Machine-learning estimates, not calculations

With ML-predicted HSE06, we obtain for P on N's site next to interstitial H in zinc-blende BN (remark: shallow levels aren't counted) an energy of the +1/-1 transition below the conduction band bottom of 1.71 eV.

Calculations on the P_Ga-H_i complex in zinc-blende GaAs [F-43m] with surrogate HSE06 (remark: shallow levels aren't counted) yield a transition level below conduction band (+1/-1) of 0.09 eV.

Calculations on the 1NN complex of one Al atom in place of a host Si atom with an extra Ni atom between lattice sites in 4H-SiC with ML-HSE06 (remark: shallow levels aren't counted) yield a E_C − ε(0/-1) of 1.44 eV.

Calculations on the first-neighbour pair formed by a vacancy left by a missing O atom and substitutional In on the Mg site in MgO [Fm-3m] with estimated HSE06 (remark: shallow levels aren't counted) yield a E_C − ε(+1/0) of 0.79 eV.

With estimated HSE06, we obtain for Si substituting for N paired with Ta at a Si site in beta-Si3N4 (remark: shallow levels aren't counted) a charge transition level (-1/-2) below the conduction band minimum of 0.92 eV.

With ML-HSE06, we obtain for the Hf_Al-Be_i pair in θ-Al2O3 (remark: shallow levels aren't counted) a distance of the +1/0 level below the conduction band of 1.03 eV.

Calculations on a complex of Nb at a site normally held by Y and the Ta-on-Y substitution at nearest-neighbour separation in cubic Y2O3 [Ia-3] with ML-predicted HSE06 (remark: shallow levels aren't counted) yield a depth of the +2/+1 level below the CBM of 1.33 eV.

Calculations on Li on Ga's site next to interstitial H in zinc-blende GaP [F-43m] with estimated HSE06 (remark: shallow levels aren't counted) yield a distance of the 0/-1 level below the conduction band of 2.09 eV.

Calculations on As on N's site next to Zn on Al's site in wurtzite AlN with estimated HSE06 (remark: shallow levels aren't counted) yield a E_C − ε(+2/+1) of 4.52 eV.

With surrogate HSE06, we obtain for Be on Al's site next to interstitial F in rhombohedral LaAlO3 [R-3c] (remark: shallow levels aren't counted) a charge transition level (+1/0) below the conduction band minimum of 4.83 eV.

Calculations on a complex of In in place of one Ga atom and an extra, interstitial Fe atom in beta-Ga2O3 with ML-estimated HSE06 (remark: shallow levels aren't counted) yield a CBM-referenced depth of ε(+1/0) of 0.49 eV.

With ML-HSE06, we obtain for the nearest-neighbour pair of B occupying one La site and a single S atom replacing O in hexagonal La2O3 (remark: shallow levels aren't counted) a charge transition level (-2/-3) below the conduction band minimum of 0.15 eV.